Calculated results with some random noise added

Within approximate HSE06 hybrid DFT, a complex of a nitrogen-on-oxygen substitution and an yttrium-on-hafnium substitution in monoclinic hafnium oxide (space group P2₁/c, no. 14) (remark: the host may rearrange around N_O–Y_Hf(+5); N_O–Y_Hf(+5) may not be converged) is found to have a (4+/5+) charge transition level above the VBM of 0.78 eV.